Neural-network predictions for real and hypothetical materials (not calculations).

sodium erbium sulfide (NaErS2) (R-3m), Sc dopant on an Er site (Sc(Er)) by ML-HSE06 (remark: further charges may be stable; 4f levels left out) -> (+/0) charge transition level above the VBM 0.01 eV